formula  symmetry  functional  result
In6HfSc  P4/mmm, no. 123  ML-DFT (r2SCAN)  ρλ 15 ×10⁻¹⁶ Ω m²
Co5NiSr  P4/mmm, no. 123  ML-DFT (r2SCAN)  width of the hyperbolic region 0.00 eV